Estimated by a model fitted to DFT

| crystal | symmetry | case | method | migration barrier [eV] |
|---|---|---|---|---|
| Si | Fd-3m | N migration by the interstitial mechanism, diamond-cubic, charge 0 | ML-HSE06 | 1.08 |